- Si$_{0.61}$Ta$_{0.21}$Y$_{0.18}$O$_{1.093}$N$_{0.615}$ glass: an ML model of a learned potential mass per unit volume 4.47 g/cm^3
- tantalum carbide (100) [Fm$\bar{3}$m] grown on barium orthostannate (001) [I4/mmm]: ML-r²SCAN+rVV10 (remark: this method failed a lab check) interface separation energy 0.82 J m-2
- (HfO$_2$)$_{0.848}$(SiO$_2$)$_{0.105}$(In$_2$O$_3$)$_{0.047}$ glass: ML-r²SCAN+rVV10 (remark: a learned potential made the glass) density (d) 8.56 g/cm^3
- Th$_4$C$_3$Sb (R$\bar{3}$m): ML-r2SCAN bulk modulus K 117 GPa
- Na$_3$Rh$_2$ScS$_6$ (C2/m): ML-r2SCAN effective mass of holes 1.92 mₑ
- Y0.5Bi0.5InO3/BiLuO3 on SrTiO3(001): an ML model of a dielectric-dependent hybrid+SOC (remark: this method failed a lab check) VBM of Y$_{0.5}$Bi$_{0.5}$InO$_3$ relative to BiLuO$_3$ -0.16 eV
- Cs$_2$GeP$_2$WO$_{10}$ (P4$_1$): ML-r²SCAN+U effective mass of holes 10.0 mₑ
- Gd5Sn3O (I4/mcm): ML-PBEsol resistivity ρ at 300 K 120 uOhm cm